ML estimates for real and hypothetical materials (not first-principles results).

We ran ML-DFT (r2SCAN) on AgGaInNaO4 (R-3m, No. 166) and found that its average linear thermal expansion coefficient at 300 K is 10.3 ppm/°C.
We ran ML-r²SCAN, quasi-harmonic to first order on Ir2PdY4 (I4/mmm, No. 139) and found that its r²SCAN orientation-averaged coefficient of linear thermal expansion at 300 K is 9.4 ppm/°C.
When N6Sr5Ti2 (C2/c, No. 15) is calculated with ML-DFT (r2SCAN), the average linear thermal expansion coefficient at 300 K is 9.8 ppm/°C.
When Co2GaNb2Sb (P-4m2, No. 115) is calculated with ML-r²SCAN, quasi-harmonic to first order, the r²SCAN orientation-averaged coefficient of linear thermal expansion at 300 K is 6.8 ppm/°C.
When ordered Hf0.75Zr0.25C (Pm-3m, No. 221) is calculated with ML-r²SCAN, quasi-harmonic to first order, the r²SCAN orientation-averaged coefficient of linear thermal expansion at 300 K is 5.7 ppm/°C.
When Al2(SeO3)3·6H2O (P-62c) is calculated with ML-r²SCAN, quasi-harmonic to first order, the r²SCAN orientation-averaged coefficient of linear thermal expansion at 300 K is 16.5 ppm/°C.
When HfPPd (P21/c, No. 14) is calculated with ML-r²SCAN, quasi-harmonic to first order, the r²SCAN orientation-averaged coefficient of linear thermal expansion at 300 K is 9.2 ppm/°C.
When Mn3N3Ti (Cmc21, No. 36) is calculated with ML-DFT (r2SCAN), the average linear thermal expansion coefficient at 300 K is 9.0 ppm/°C.
We ran ML-DFT (r2SCAN) on GaN3Zn3 (Cmc21, No. 36) and found that its average linear thermal expansion coefficient at 300 K is 8.3 ppm/°C.
When NbNi4Zr (F-43m, No. 216) is calculated with ML-DFT (r2SCAN), the average linear thermal expansion coefficient at 300 K is 9.3 ppm/°C.
When Cd2I9Nb3O7Ti (Pnma, No. 62) is calculated with ML-r²SCAN, quasi-harmonic to first order, the r²SCAN orientation-averaged coefficient of linear thermal expansion at 300 K is 17.7 ppm/°C.
When C14ScSi2 (Cmm2, No. 35) is calculated with ML-r²SCAN, quasi-harmonic to first order, the r²SCAN orientation-averaged coefficient of linear thermal expansion at 300 K is 3.4 ppm/°C.